# A fitted model's guesses

V12Ge3Ga [Pmmm, No. 47]
functional: ML-r2SCAN
predicted band gap: 0.0 eV